formula; symmetry; case; theory; remark; result
Mg2CuSi2Sn; I4/mmm; -; ML-r²SCAN; -; interband imaginary permittivity ε″ at 1 eV 22.9
Ru3AlSi2; P4/mmm; -; ML-r²SCAN; -; real part of the dielectric function at 633 nm 7.7
Sc5GaS8; R3m; -; ML-r²SCAN+rVV10; -; single-crystal elastic constant C33 81 GPa
Ti6V3Cu3Ir2Ru2Rh; C2/m; -; ML-r²SCAN; -; interband imaginary permittivity ε″ at 0.75 eV 46.0
MgSe; P63/m; -; ML-r²SCAN+rVV10; -; Poisson ratio (ν) 0.368
Ca3Cu6Sn5; P-3m1; -; ML-r²SCAN; -; unscreened plasma energy (minimum over polarisation directions) 3.36 eV
ThPaPdRhS4; R3; -; ML-LDA; -; net magnetization 0.001 μB per atom
Mg2LaVO6; Cmc21; -; ML-r²SCAN; -; reflectivity below the band gap 0.103
SmNiGa; P-62m; -; ML-r²SCAN; -; interband imaginary permittivity ε″ at 1 eV 29.8
Re3S4F; P21/c; -; ML-r²SCAN; -; predicted band gap volume deformation potential 1.43 eV
NiC2O4 (0 1 1); P21/c; -; ML-r²SCAN; -; predicted surface electronic gap 2.57 eV
TiCoRhCa; F-43m; -; ML-r²SCAN; -; FM stabilisation energy against the most favourable competing order -36 meV per magnetic atom
Na4MgSi2O6; C2; -; ML-r²SCAN; -; square of the largest thickness-shear coupling factor k 0.8 %
Ca3Mn3Be2Si10; Pmm2; -; ML-r²SCAN; -; spin polarization ratio at the Fermi energy (absolute value) 0.6 %
La2Al2Zn; Immm; -; ML-r²SCAN; -; D_calc 5.19 g/cm^3
Dy6Zn7Cu7Si8; R3m; -; ML-r²SCAN; 4f moments left out; J_s 0.022 T
CaMg11Rh; P-1; -; ML-r²SCAN; -; single-crystal elastic constant C66 24.3 GPa
InGaP2S8; P312; -; ML-r²SCAN+rVV10 and r²SCAN; -; m* (hole polaron) 1.77 m₀
MnAl2Cl2F6; C2/m; -; ML-r²SCAN+U+rVV10 shifted to the HSE06 gap; -; Abbe no. 67
RbLa(CN2)2; P21/m; -; ML-r²SCAN; -; single-crystal elastic constant C44 13.6 GPa
Ba3AlAsS7; Pnma; at 300 K; ML-r²SCAN+rVV10; -; lattice thermal conductivity κ_L for 100 nm grains 0.60 W m-1 K-1
HfMo2Mn3; P4/mmm; -; ML-r²SCAN; -; Curie-Weiss temperature θ_CW 477 K
MnGe2Zr6; C2/m; -; ML-r²SCAN; -; D(E_F) 0.71 per eV per atom
P6Pt3W10O45; Pa-3; -; ML-r²SCAN; -; electron polaron binding energy E_p 226 meV